Surrogate-model predictions

estimated HSE06 gives substitutional Ag on the Hf site adjacent to one Ag atom in place of a host Hf atom in polar orthorhombic HfO2 (remark: shallow levels aren't counted) a -1/-2 level, VBM-referenced of 1.05 eV.